Estimated by a model fitted to DFT

Fm-3m ErSb(100) on I4/mmm Cs2HgO2(101) | ML-estimated r2SCAN+rVV10 (remark: this method failed a lab check: work of separation) | work of interfacial separation: 0.44 J/m2
ScGe2(010)/W2B(211) | ML-estimated r2SCAN+rVV10 | work of interfacial separation: 3.7 J/m2
Cmc21 Ge2ON2(110) on R-3 ZnPdF6(01-12) | ML-estimated r2SCAN+rVV10 | work of interfacial separation: 1.12 J/m2
K(110) deposited on B-terminated YB2(0001) (aluminium diboride structure) | ML-estimated r2SCAN+rVV10 (remark: this method has passed no lab check, and failed one on pairs that react) | work of separation (WoS): 1.93 J/m2
Li(100)/Fe2O3(10-11) | ML-estimated r2SCAN+rVV10 (remark: this method failed a lab check: work of separation) | work of interfacial separation: 3.34 J/m2
Ba(110) deposited on SrO(001) (rock salt structure) | ML-estimated r2SCAN+rVV10 (remark: this method failed a lab check: a work of adhesion's change between two substrates) | work of separation (WoS): 0.45 J/m2
ScB2(11-20)/YGe(001) | ML-estimated r2SCAN+rVV10 | work of interfacial separation: 2.89 J/m2
I-43m Ca4Al6O13(100) on F-43m ScAuSn(100) | ML-estimated r2SCAN+rVV10 | work of interfacial separation: 1.19 J/m2
InSbS3(001)/Ag2ZnSnS4(110) | ML-estimated r2SCAN+rVV10 | work of interfacial separation: 0.27 J/m2
YGa2(0001)/LaNi2(110) | ML-estimated r2SCAN+rVV10 | work of interfacial separation: 2.7 J/m2
PtSn(10-10)/Bi2O2Se(112) | ML-estimated r2SCAN+rVV10 (remark: this method failed a lab check: work of separation) | work of interfacial separation: 1.08 J/m2
Ti(0001)/Li(100) | ML-estimated r2SCAN+rVV10 | work of interfacial separation: 1.77 J/m2
Fm-3m SnF3(100) on Cmcm SnSe(010) | ML-estimated r2SCAN+rVV10 | work of interfacial separation: 0.21 J/m2
In(001)/SrHfO3(001) | ML-estimated r2SCAN+rVV10 (remark: this method failed a lab check: work of separation) | work of interfacial separation: 0.66 J/m2
Pmmn Cu3Al(001) on P63/mmc Tb(0001) | ML-estimated r2SCAN+rVV10 | work of interfacial separation: 3 J/m2
Pd3Sn(111)/Ti3InN(111) | ML-estimated r2SCAN+rVV10 | work of interfacial separation: 3.87 J/m2
Fe(110) deposited on MgO(001) (rock salt structure) | ML-estimated r2SCAN+rVV10 (remark: this method failed a lab check: a work of adhesion's change between two substrates) | work of separation (WoS): 1.21 J/m2
Pm-3m ErMg(100) on Im-3m Fe(100) | ML-estimated r2SCAN+rVV10 | work of interfacial separation: 2.93 J/m2
Pca21 HfO2(100) on I4/mcm Ba3SiO5(001) | ML-estimated r2SCAN+rVV10 | work of interfacial separation: 1.41 J/m2
I-42d CuAlS2(101) on Pbcn CaNb2O6(100) | ML-estimated r2SCAN+rVV10 | work of interfacial separation: 0.46 J/m2
Pm-3m SrHg(100) on P42/nmc HfO2(100) | ML-estimated r2SCAN+rVV10 (remark: this method failed a lab check: work of separation) | work of interfacial separation: 1.19 J/m2
NiSb2(101)/KBr(100) | ML-estimated r2SCAN+rVV10 (remark: this method failed a lab check: work of separation) | work of interfacial separation: 0.28 J/m2
Ti2AlC(0001)/K(100) | ML-estimated r2SCAN+rVV10 | work of interfacial separation: 0.8 J/m2
Pm-3m TiIr3(100) on P-421c Pd4S(110) | ML-estimated r2SCAN+rVV10 | work of interfacial separation: 5.03 J/m2